Machine-learning estimates for real and hypothetical materials.

According to ML-r2SCAN, Hf3Ga3Ge2Si (No. 189) has an ε_2 at 1.25 eV excluding the intraband (Drude) term of 32.